{"compound": "(1 1 2) orthorhombic Al2MoO6 surface", "space_group": "Pbcm", "method": "ML-r2SCAN", "surface energy [J/m2]": 1.03}
{"compound": "(1 0 0) triclinic C22H16N2O2 surface", "space_group": "P-1", "method": "ML-r2SCAN+rVV10", "surface energy [J/m2]": 0.13}